A fitted model's guesses for real and hypothetical materials:

Calculations on Zn2PbO4 (space group Cmmm) with ML-DFT-r2SCAN yield an ionic permittivity of 11.5.

Calculations on As2 Mn1 Sr2 (space group Cmc21) with ML-r²SCAN and PBEsol+U yield an ionic permittivity of 5.9.

With ML-r²SCAN and r²SCAN+rVV10, we obtain for P1 S2 Sc1 Se2 (space group P-1) an ionic permittivity of 3.21.

Calculations on Ba2TiO4 (space group I4/mmm) with ML-DFT-r2SCAN yield an ionic permittivity of 56.